Machine-learning estimates, not calculations

Q: What does ML-estimated HSE06 give for Be on the Mg sublattice directly beside interstitial C in rock-salt MgO (remark: shallow levels aren't counted)?
A: The transition level above valence band (+2/+1) is 2.84 eV.

Q: What does surrogate HSE06 give for interstitial Pd diffusion in Al2O3 (R-3c) (corundum, charge +3)?
A: The diffusion barrier is 3.19 eV.

Task: estimate the estimated HSE06 result for a single Na interstitial in the first coordination shell of Ag at a site normally held by Hf in monoclinic HfO2.
Answer: association energy for Ag_Hf(-1) + Na_i(+1) → Ag_Hf–Na_i(0) 0.94 eV

Task: estimate the surrogate HSE06 result for the nearest-neighbour pair of one Pt atom in place of a host Si atom and Ge occupying one Si site in Si-I.
Answer: stabilization energy of the pair in Ge_Si(0) + Pt_Si(+2) → Ge_Si–Pt_Si(+2) 0.01 eV

Task: estimate the ML-HSE06 result for an extra Co atom between lattice sites and substitutional Cl on the Te site side by side in zinc-blende CdTe (remark: shallow levels aren't counted).
Answer: transition level above valence band (+2/0) 1.39 eV

Q: What does surrogate r2SCAN give for Bi migration by the interstitial mechanism in Ga2O3 (C2/m) (β-phase, charge +1)?
A: The diffusion barrier is 0.82 eV.

Q: What does surrogate HSE06 give for a complex of manganese at an aluminum site and sodium substituting for aluminum in wurtzite AlN (remark: shallow levels aren't counted)?
A: The position of the +1/0 level above the VBM is 0.77 eV.

Q: What does ML-HSE06 give for interstitial Co beside Fe replacing a Zn atom in crystalline InGaZnO4, with Ga and Zn ordered in rows (remark: shallow levels aren't counted)?
A: The +2/+1 level, VBM-referenced is 1.88 eV.

Task: estimate the ML-predicted HSE06 result for the Ti_Si-Cl_i pair in 4H-SiC (P63mc).
Answer: binding energy (Fermi level at mid-gap) 0.92 eV

Q: What does ML-predicted HSE06 give for a nearest-neighbor pair of a missing O atom and Br on the O site in wurtzite ZnO?
A: The neutral complex dissociation energy is 0.28 eV.

Q: What does estimated HSE06 give for the C_O-O_i pair in α-quartz SiO2?
A: The fixed-charge binding energy for C_O(-2) + O_i(-2) → C_O–O_i(-4) is -2.24 eV.

Q: What does ML-predicted HSE06 give for an I atom occupying a N site paired with interstitial Be in wurtzite GaN (P63mc) (remark: shallow levels aren't counted)?
A: The transition level above valence band (+2/0) is 3.07 eV.

Task: estimate the ML-HSE06 result for iron substituting for zirconium beside calcium in place of one zirconium atom in baddeleyite (ZrO2).
Answer: energy gain upon Ca_Zr(0) + Fe_Zr(0) → Ca_Zr–Fe_Zr(0) 0.73 eV

Q: What does ML-estimated HSE06 give for Mg at a Cu site paired with a Si atom occupying a Cu site in Cu2O (Pn-3m) (remark: shallow levels aren't counted)?
A: The +2/0 charge-state transition energy above the VBM is 1.02 eV.

Task: estimate the ML-estimated HSE06 result for migration of interstitial Mn in LiTaO3 (R3c) (rhombohedral, charge 0).
Answer: migration enthalpy 0.96 eV

Task: estimate the ML-estimated HSE06 result for the Mg-on-Zr substitution and the Ta_Hf substitutional defect side by side in HfZrO4 (Pc) (an ordered alloy).
Answer: binding energy (positive if they attract) (Mg_Zr(-2) + Ta_Hf(0) → Mg_Zr–Ta_Hf(-2)) 0.12 eV

Q: What does ML-r2SCAN give for mobile interstitial P with charge +1 in ZnTe (F-43m) (zinc-blende)?
A: The long-range migration barrier is 0.53 eV.

Q: What does surrogate HSE06 give for I_P with a neighbouring V_P, q = -1 in InP (F-43m) (zinc-blende)?
A: The diffusion barrier is 2.62 eV.

Task: estimate the estimated r2SCAN result for migration of interstitial tungsten in InGaAs2 (P-4m2) (ordered zinc-blende, charge +1).
Answer: migration barrier 0.78 eV

Q: What does ML-HSE06 give for K at an interstitial site adjacent to a vacancy left by a missing P atom in zinc-blende GaP?
A: The binding energy, neutral complex from neutral partners is 2.25 eV.

Q: What does estimated HSE06 give for interstitial H beside a Ca_Mo substitution in bulk 2H-MoS2?
A: The energy lowering upon pairing, Ca_Mo(-2) + H_i(+1) → Ca_Mo–H_i(-1) is 1.4 eV.

Task: estimate the ML-estimated HSE06 result for a nearest-neighbor pair of substitutional Si on the In sublattice and a Sc atom occupying an In site in bixbyite In2O3.
Answer: fixed-charge binding energy (q = +2) 0.34 eV

Q: What does ML-HSE06 give for a complex of the B_Zn substitutional defect and the Co interstitial at nearest-neighbour separation in zinc-blende ZnS (F-43m)?
A: The binding energy (positive if they attract) (B_Zn(-1) + Co_i(+1) → B_Zn–Co_i(0)) is 1.48 eV.

Q: What does ML-estimated HSE06 give for interstitial Ni immediately neighbouring one H atom in an interstitial position in zinc-blende SiGe (F-43m) (an ordered alloy) (remark: shallow levels aren't counted)?
A: The ε(0/-1) − E_V is 0.47 eV.